{"compound": "MgSiN2(100) (β-NaFeO2 structure) covered by Au(001)", "method": "ML-r2SCAN+rVV10 with HSE06 band edges", "electron barrier [eV]": 3.67}
{"compound": "MgTiO3(0001) (ilmenite structure) covered by Fe(110)", "method": "ML-r2SCAN+rVV10 with HSE06 band edges", "electron barrier [eV]": 1.05}
{"compound": "BaF2(110) (fluorite structure) covered by La(111)", "method": "ML-r2SCAN+rVV10 with HSE06 band edges", "electron barrier [eV]": 1.80}
{"compound": "LaPO4(010) (monazite structure) covered by Ag(001)", "method": "ML-r2SCAN+rVV10 with HSE06 band edges", "electron barrier [eV]": 3.41}
{"compound": "Be(0001) on Y2Si2O7(110) (thortveitite structure)", "method": "ML-r2SCAN+rVV10 with HSE06 band edges", "electron barrier [eV]": 2.50}
{"compound": "Na2O(110) (antifluorite structure) covered by Pt(001)", "method": "ML-r2SCAN+rVV10 with HSE06 band edges", "electron barrier [eV]": 1.25}
{"compound": "LiNbO3(11−20) (lithium niobate structure) covered by TiN(001)", "method": "ML-r2SCAN+rVV10 with HSE06 band edges", "electron barrier [eV]": 0.77}
{"compound": "SnO2-terminated BaSnO3(001) (cubic perovskite structure) covered by TiAl(101)", "method": "ML-r2SCAN+rVV10 with HSE06 band edges", "electron barrier [eV]": -0.68}